Calculated results with some random noise added

{"formula": "β-Ga2O3", "sg": "C2/m, no. 12", "case": "S_O-Ti_Ga", "xc": "approximate HSE06", "pairing energy for neutral pair from neutral constituents (positive if bound) [eV]": -0.09}
{"formula": "ZB GaAs", "case": "B_Ga-N_As", "xc": "approximate HSE06", "remark": "B_Ga–N_As(-2) has rearranged away from the named sites", "pairing energy for B_Ga⁰ + N_As⁰ + 2 e⁻ -> (B_Ga–N_As)²⁻ (positive if bound) [eV]": 0.44}
{"formula": "zircon (ZrSiO4)", "case": "F_O-H_i", "xc": "approximate HSE06", "pairing energy for Fermi level in the middle of the gap (positive if bound) [eV]": -0.16}
{"formula": "θ-Al2O3", "case": "interstitial Ni (Ni_i) diffusion, q = +2, unpaired electrons: 2", "xc": "approximate r2SCAN", "E_mig along [0 1 0] [eV]": 0.56}
{"formula": "HfO2", "sg": "Pca21", "case": "Sr on Hf's site next to Y on Hf's site", "xc": "approximate HSE06", "(0/1-) charge transition level above the VBM [eV]": 0.92}
{"formula": "wurtzite GaN", "sg": "P63mc", "case": "Al on Ga's site next to Zn on Ga's site", "xc": "approximate HSE06", "(0/1-) charge transition level above the VBM [eV]": 0.31}
{"formula": "ordered Hf0.5Zr0.5O2", "sg": "Pc, no. 7", "case": "La_Hf-W_Hf, chemically ordered alloy", "xc": "approximate HSE06", "(2+/1+) charge transition level below the CBM [eV]": 5.42}
{"formula": "4H-SiC", "case": "F-for-C substitution complexed with a vanadium-for-Si substitution", "xc": "approximate HSE06", "(3+/2+) charge transition level above the VBM [eV]": 0.47}
{"formula": "Si-I", "case": "Ge_Si-Te_Si", "xc": "approximate HSE06", "pairing energy for neutral pair from neutral constituents (positive if bound) [eV]": 0.65}
{"formula": "Ge-I", "case": "F_i-O_i", "xc": "approximate HSE06", "pairing energy for Fermi level at the valence band maximum (positive if bound) [eV]": 0.54}
{"formula": "cubic Y2O3", "sg": "Ia-3", "case": "Hf on Y's site next to a vacancy of O", "xc": "approximate HSE06", "pairing energy for Hf_Y¹⁺ + V_O¹⁺ -> (Hf_Y–V_O)²⁺ (positive if bound) [eV]": 0.09}
{"formula": "InGaZnO4 (indium gallium zinc oxide)", "sg": "P2/m, no. 10", "case": "Sn_Ga-V_In, chemically ordered alloy", "xc": "approximate HSE06", "remark": "the host may rearrange around Sn_Ga–v_In(+1); Sn_Ga–v_In(-1) can rearrange into a lower defect; Sn_Ga–v_In can rearrange into a lower defect", "(1+/1-) charge transition level below the CBM [eV]": 2.34}
{"formula": "ZrO2", "sg": "P21/c", "case": "Al migration by the interstitial mechanism, monoclinic, charge +3", "xc": "approximate HSE06", "E_mig within the (1 0 0) plane [eV]": 1.36}
{"formula": "wurtzite AlN", "sg": "P63mc", "case": "Cd on Al's site", "xc": "approximate HSE06", "(0/1-) charge transition level above the VBM [eV]": 1.38}
{"formula": "sinoite (Si2N2O)", "case": "B_Si-C_N", "xc": "approximate HSE06", "remark": "B_Si–C_N can rearrange into a lower defect", "pairing energy for B_Si¹⁻ + C_N¹⁻ -> (B_Si–C_N)²⁻ (positive if bound) [eV]": -1.23}
{"formula": "c-BN", "case": "C_N-V_N", "xc": "approximate HSE06", "remark": "C_N–v_N can rearrange into a lower defect", "(1-/2-) charge transition level above the VBM [eV]": 5.36}
{"formula": "molybdenite (MoS2)", "sg": "P63/mmc, no. 194", "case": "Nb_Mo-V_Mo", "xc": "approximate HSE06", "pairing energy for Nb_Mo¹⁻ + V_Mo¹⁻ -> (Nb_Mo–V_Mo)²⁻ (positive if bound) [eV]": -0.19}
{"formula": "low quartz (SiO2)", "case": "Ga_Si-K_i", "xc": "approximate HSE06", "pairing energy for Fermi level in the middle of the gap (positive if bound) [eV]": 1.08}
{"formula": "ordered zinc-blende In0.5Ga0.5As", "case": "interstitial S (S_i) diffusion, q = 0", "xc": "approximate r2SCAN", "E_mig within the (0 0 1) plane [eV]": 0.15}
{"formula": "zinc-blende GaP", "sg": "F-43m", "case": "S on P's site next to a vacancy of P", "xc": "approximate HSE06", "remark": "S_P–v_P(-1) can rearrange into a lower defect; the host may rearrange around S_P–v_P(-1); S_P–v_P(-2) can rearrange into a lower defect; S_P–v_P can rearrange into a lower defect", "(1-/2-) charge transition level above the VBM [eV]": 2.17}
{"formula": "zinc-blende ZnTe", "case": "interstitial vanadium diffusion, q = 0, unpaired electrons: 3", "xc": "approximate HSE06", "remark": "The search reached its limit of time before it had tried every likely hop, so a lower path is likelier than usual; In r2SCAN, at the highest saddle, a mostly filled level lies 0.31 eV above the host's conduction edge, so with that method's gap the defect may not hold this charge there; If the spin changes on the way, to 5 unpaired electrons, the barrier in r2SCAN could be as low as 0.73 eV; If the spin changes on the way, to 5 unpaired electrons, the barrier in HSE06 could be as low as 0.82 eV", "energy barrier for three-dimensional migration [eV]": 0.8}
{"formula": "MgO", "sg": "Fm-3m", "case": "B on Mg's site next to Ti on Mg's site", "xc": "approximate HSE06", "remark": "B_Mg–Ti_Mg can rearrange into a lower defect", "pairing energy for B_Mg⁰ + Ti_Mg⁰ -> (B_Mg–Ti_Mg)⁰ (positive if bound) [eV]": 0}
{"formula": "tetragonal rutile SnO2", "case": "Zn_Sn", "xc": "approximate HSE06", "(1+/0) charge transition level above the VBM [eV]": 0.27}
{"formula": "zinc-blende Si0.5Ge0.5", "case": "As_Si-V_Ge, chemically ordered alloy", "xc": "approximate HSE06", "remark": "As_Si–v_Ge(0) can rearrange into a lower defect; v_Ge(0) can rearrange into a lower defect", "pairing energy for neutral pair from neutral constituents (positive if bound) [eV]": 1.7}
{"formula": "tetragonal GeO2", "case": "Ga_Ge-N_O", "xc": "approximate HSE06", "remark": "Ga_Ge–N_O(+4) may not be converged; the host may rearrange around N_O(+4)", "pairing energy for Ga_Ge⁰ + N_O⁴⁺ -> (Ga_Ge–N_O)⁴⁺ (positive if bound) [eV]": 3.26}
{"formula": "zinc-blende AlAs", "sg": "F-43m, no. 216", "case": "O_As-Si_Al", "xc": "approximate HSE06", "(1+/0) charge transition level above the VBM [eV]": 0.37}
{"formula": "2H-WSe2", "case": "Re_W-H_i", "xc": "approximate HSE06", "remark": "the donor level of Re_W is probably too deep", "pairing energy for neutral pair from neutral constituents (positive if bound) [eV]": 1.15}
{"formula": "anatase TiO2", "case": "V_Ti-mediated Y_Ti diffusion, q = -5", "xc": "approximate r2SCAN", "remark": "The guest and the vacancy have formal charges of one sign, so they may repel, and be kept together only by the definition", "E_mig along [0 1 0] [eV]": 2.24}
{"formula": "bixbyite In2O3", "sg": "Ia-3, no. 206", "case": "Si_In-F_i", "xc": "approximate HSE06", "remark": "the host may rearrange around Si_In–F_i(+1); Si_In–F_i(0) is lower with its parts further apart; Si_In–F_i can rearrange into a lower defect", "(1+/0) charge transition level above the VBM [eV]": 1.95}
{"formula": "HfSiO4", "sg": "I41/amd, no. 141", "case": "V_Si-H_i", "xc": "approximate HSE06", "remark": "the host may rearrange around v_Si–H_i(0); v_Si can rearrange into a lower defect", "pairing energy for V_Si¹⁻ + H_i¹⁺ -> (V_Si–H_i)⁰ (positive if bound) [eV]": 2.85}